Estimated by a model fitted to DFT

ML-predicted HSE06 predicts that a N–Cr defect pair (N_O–Cr_i) in monoclinic HfO2 (remark: shallow levels aren't counted) has a trap level E_t − E_v (5+/3+) of 0.76 eV.
ML-HSE06 predicts that a Re–Co defect pair (Re_Mg–Co_i) in periclase (MgO) (remark: shallow levels aren't counted) has a trap level E_t − E_v (3+/2+) of 2.84 eV.
estimated HSE06 gives Ag on Zn's site next to a vacancy of Zn in InGaZnO4 (space group P2/m) (an ordered alloy) (remark: shallow levels aren't counted) a trap depth E_c − E_t (2−/3−) of 1.14 eV.
ML-predicted HSE06 gives S hopping between interstitial positions in wurtzite BeO (charge state +2) a migration barrier of 2.32 eV.